Machine-learning estimates, not calculations

estimated hybrid DFT (HSE06) predicts that vanadium at an interstitial site neighboring a substitutional Si dopant in cubic diamond (carbon) has a binding energy of the complex (> 0 is attractive) for (Si_C-vanadium_i)¹⁺ from Si_C⁰ + vanadium_i¹⁺ of 0.47 eV.

ML-hybrid DFT (HSE06) gives Ag on Si's site next to interstitial Li in α-quartz SiO2 in P3221 a binding energy of the complex (> 0 is attractive) for (Ag_Si-Li_i)²⁻ from Ag_Si³⁻ + Li_i¹⁺ of 3.37 eV.

ML-predicted hybrid DFT (HSE06) gives the Co-P pair (Co_i–P_Si) in 4H-carborundum a binding energy of the complex (> 0 is attractive) for E_F at the VBM of -1.14 eV.

ML-estimated hybrid DFT (HSE06) gives the Sc-P pair (ScHf–PHf) in baddeleyite-type hafnium dioxide a binding energy of the complex (> 0 is attractive) for (P_Hf-Sc_Hf)²⁺ from P_Hf¹⁺ + Sc_Hf¹⁺ of 0.52 eV.

ML-hybrid DFT (HSE06) predicts that the Sb-Ga pair (SbGe–GaGe) in diamond-cubic germanium has a binding energy of the complex (> 0 is attractive) for E_F at midgap of 0.44 eV.

ML-estimated hybrid DFT (HSE06) gives the O-Ag pair (O_i–Ag_In) in monoclinic indium gallium zinc oxide in P2/m (alloy in an ordered configuration) a binding energy of the complex (> 0 is attractive) for (Ag_In-O_i)²⁺ from Ag_In¹⁺ + O_i¹⁺ of 0.39 eV.

ML-estimated hybrid DFT (HSE06) predicts that the Be-Hf pair (Be_i–Hf_La) in hexagonal lanthanum(III) oxide in P-3m1 has a binding energy of the complex (> 0 is attractive) for neutral defects of 0.39 eV.

estimated hybrid DFT (HSE06) predicts that the Sn-Be pair (SnIn–BeIn) in cubic indium sesquioxide has a binding energy of the complex (> 0 is attractive) for neutral defects of 1.89 eV.